| Crystal | Symmetry | System | Theory | Remark | Result |
|---|---|---|---|---|---|
| orthorhombic ordered CdTe0.5S0.5(120) surface | Pna21 | - | ML-DFT-r2SCAN | - | ionization energy 5.8 eV |
| Mg3Te8 | R-3 | (10-10) surface | ML-RPBE | - | adsorption energy of OOH by RPBE 3.7 eV |
| a-Si0.8Ta0.2O1.139N0.641 | - | - | ML-DFT-r2SCAN | a learned potential made the glass | formation energy -2.1 eV/atom |
| Y16TiMo15O48 | P3m1 | - | ML-DFT-r2SCAN | - | mean electron effective mass 8 m_e |
| monoclinic Pb2S3 | C2/m | - | ML-r2SCAN+rVV10 | - | predicted band gap 0.7 eV |
| Cs3InBr6 | P2/c | - | ML-DFT-HSE06 | - | predicted band gap 3.8 eV |
| rhombohedral K3(CO3)F | R-3c | - | ML-DFT-r2SCAN | - | static dielectric constant 6.1 |
| amorphous Ta41Nb30N23Si6 oxide | - | - | ML-DFT-r2SCAN | a learned potential made the glass | static dielectric constant 18 |
| face-centered cubic Al(111) contact to cubic PoO2(111) | - | - | ML-r2SCAN+rVV10 with HSE06 band edges | this method failed a lab check | electron barrier -0.3 eV |
| amorphous Lu79Ta21 oxide | - | - | ML-DFT-r2SCAN | a learned potential made the glass | static dielectric constant 16 |
| rhombohedral Sr7Ti(BO3)6 | R-3 | - | ML-DFT-r2SCAN | - | static dielectric constant 12 |
| triclinic HfAl3InB6O17 | P-1 | at 300 kelvin | ML-DFT-r2SCAN | - | isotopically pure lattice thermal conductivity 11 W/(m K) |
| trigonal RaSr2Sb2 | P-3m1 | - | ML-r2SCAN and r2SCAN+rVV10 | - | static dielectric constant 13 |
| amorphous 76.5SiO2-13Y2O3-10.5Al2O3 (mol%) | - | - | ML-DFT-r2SCAN | a learned potential made the glass | predicted gap with tail states 4.7 eV |
| La6Sc2Al3Ge4Ir3 | P-3m1 | - | ML-DFT-r2SCAN | - | formation energy -0.9 eV/atom |
| hexagonal La(0001) contact to orthorhombic Ca2Ge(011) | - | - | ML-r2SCAN+rVV10 with HSE06 band edges | this method failed a lab check | electron barrier 0.3 eV |
| trigonal Au2GeV2Se4 | P3m1 | - | ML-DFT-r2SCAN | - | plasma frequency 1.5 eV |
| amorphous SiO2/HfO2 with a mixed-oxide dipole layer (75% Li, 25% Yb) | - | - | ML-DFT-r2SCAN | a learned potential made the glass; this method failed a lab check; the HfO2 is largely crystalline | threshold shift -0.76 V |
| amorphous Si69Se31 oxide | - | - | ML-r2SCAN+rVV10 | a learned potential made the glass | density 2.9 g/cm³ |
| amorphous Al2O3–crystalline NbTa interface, interfacial oxygen 4.5 nm⁻² | - | - | ML-DFT-r2SCAN | a learned potential made the glass | unrelaxed work of separation 2.2 J/m² |
| Ba2GdPaO6 | Fm-3m | O vacancy | ML-r2SCAN with HSE06 band edges | further charges may be stable | transition level above valence band (+1/0) 4.1 eV |
| LaAl0.75Sc0.25O3/SrZr0.5Sn0.5O3 on AgTa0.25Sb0.75O3(001) | - | - | an ML model of a dielectric-dependent hybrid with spin–orbit coupling | this method failed a lab check | hole barrier from the first layer into the second 0.7 eV |
| amorphous 78.6Ga2O3·21.4MgO | - | - | ML-DFT-r2SCAN | a learned potential made the glass | static dielectric constant 11 |
| cubic FePdZn2 | Fm-3m | - | ML-DFT-r2SCAN | - | shear modulus 39 GPa |